At the ML-r²SCAN level, Rb5Ta2Nb3O10F10 (I4/m) shows an ε$_{inf}$ of 3.21.
At the ML-r2SCAN+rVV10 level, NbBeS$_3$Cl (P1) shows an incompressibility of 26.8 GPa.